Output of a DFT surrogate for materials that may not exist

melt-quenched amorphous zirconium aluminum oxynitride (Al/(Zr+Al) = 0.09, N/(N+O) = 0.35)
functional: ML-r2SCAN with HSE06's shift
remark: a learned potential made the glass; this method failed a lab check
estimated Tauc band gap: 3.31 eV

melt-quenched amorphous Te0.48Si0.39Al0.13
functional: ML-r2SCAN with HSE06's shift
remark: a learned potential made the glass; this method failed a lab check
estimated Tauc band gap: 1.22 eV

amorphous Ge36As17Sb3Te44
functional: ML-r2SCAN with HSE06's shift
remark: a learned potential made the glass; this method failed a lab check
estimated Tauc band gap: 0.47 eV

melt-quenched amorphous Se0.83Ge0.1In0.07
functional: ML-r2SCAN with HSE06's shift
remark: a learned potential made the glass; this method failed a lab check
estimated Tauc band gap: 1.48 eV

melt-quenched amorphous Se0.56Ge0.25Sb0.19
functional: ML-r2SCAN with HSE06's shift
remark: a learned potential made the glass; this method failed a lab check
estimated Tauc band gap: 1.16 eV

melt-quenched amorphous Te0.69Ge0.24Sb0.07
functional: ML-r2SCAN with HSE06's shift
remark: a learned potential made the glass; this method failed a lab check
estimated Tauc band gap: 0.53 eV

melt-quenched amorphous S0.44Ge0.3Mg0.26
functional: ML-r2SCAN with HSE06's shift
remark: a learned potential made the glass; this method failed a lab check
estimated Tauc band gap: 1.72 eV

amorphous B57Si25Ti18 oxide
functional: ML-r2SCAN with HSE06's shift
remark: a learned potential made the glass; this method failed a lab check
estimated Tauc band gap: 4.92 eV

amorphous As31Zn21S48
functional: ML-r2SCAN with HSE06's shift
remark: a learned potential made the glass; this method failed a lab check
estimated Tauc band gap: 1.91 eV

melt-quenched amorphous Al0.69Si0.26Y0.05O1.63
functional: ML-r2SCAN with HSE06's shift
remark: a learned potential made the glass; this method failed a lab check
estimated Tauc band gap: 6.07 eV

amorphous Si60Hf40 oxynitride with 58% N
functional: ML-r2SCAN with HSE06's shift
remark: a learned potential made the glass; this method failed a lab check
estimated Tauc band gap: 3.87 eV

melt-quenched amorphous Ti0.55Al0.45O1.78
functional: ML-r2SCAN with HSE06's shift
remark: a learned potential made the glass; this method failed a lab check
estimated Tauc band gap: 4.16 eV

melt-quenched amorphous Si0.62Ba0.21Al0.17O1.7
functional: ML-r2SCAN with HSE06's shift
remark: a learned potential made the glass; this method failed a lab check
estimated Tauc band gap: 6.42 eV

melt-quenched amorphous aluminum hafnium oxynitride (Hf/(Al+Hf) = 0.42, N/(N+O) = 0.45)
functional: ML-r2SCAN with HSE06's shift
remark: a learned potential made the glass; this method failed a lab check
estimated Tauc band gap: 3.84 eV

melt-quenched amorphous silicon zirconium magnesium oxynitride (Zr/(Si+Zr+Mg) = 0.07, Mg/(Si+Zr+Mg) = 0.06, N/(N+O) = 0.37)
functional: ML-r2SCAN with HSE06's shift
remark: a learned potential made the glass; this method failed a lab check
estimated Tauc band gap: 4.19 eV

melt-quenched amorphous Se0.47Ge0.28Na0.25
functional: ML-r2SCAN with HSE06's shift
remark: a learned potential made the glass; this method failed a lab check
estimated Tauc band gap: 1.72 eV

amorphous Al84Ti16 oxide
functional: ML-r2SCAN with HSE06's shift
remark: a learned potential made the glass; this method failed a lab check
estimated Tauc band gap: 4.34 eV

melt-quenched amorphous tantalum silicon oxynitride (Si/(Ta+Si) = 0.36, N/(N+O) = 0.57)
functional: ML-r2SCAN with HSE06's shift
remark: a learned potential made the glass; this method failed a lab check
estimated Tauc band gap: 3.27 eV

melt-quenched amorphous niobium tantalum oxynitride (Ta/(Nb+Ta) = 0.08, N/(N+O) = 0.5)
functional: ML-r2SCAN with HSE06's shift
remark: a learned potential made the glass; this method failed a lab check
estimated Tauc band gap: 2.89 eV

melt-quenched amorphous Hf0.81Si0.15Al0.04O1.98
functional: ML-r2SCAN with HSE06's shift
remark: a learned potential made the glass; this method failed a lab check
estimated Tauc band gap: 5.63 eV

melt-quenched amorphous Ge0.41Te0.3Ga0.29
functional: ML-r2SCAN with HSE06's shift
remark: a learned potential made the glass; this method failed a lab check
estimated Tauc band gap: 0.66 eV

amorphous As26Te74
functional: ML-r2SCAN with HSE06's shift
remark: a learned potential made the glass; this method failed a lab check
estimated Tauc band gap: 0.62 eV

melt-quenched amorphous silicon aluminum oxynitride (Al/(Si+Al) = 0.3, N/(N+O) = 0.6)
functional: ML-r2SCAN with HSE06's shift
remark: a learned potential made the glass; this method failed a lab check
estimated Tauc band gap: 5.00 eV

amorphous Si83Se13Al4 oxide
functional: ML-r2SCAN with HSE06's shift
remark: a learned potential made the glass; this method failed a lab check
estimated Tauc band gap: 5.86 eV